Task: estimate the ML-DFT (r2SCAN) result for CaAu3Ga2 [C2/m].
Answer: resistivity ρ at 300 K 39 micro-ohm cm

Q: What does ML-r²SCAN+rVV10 give for ML BiOI on an Ag(100) electrode?
A: The unrelaxed W_sep is 0.5 J/m².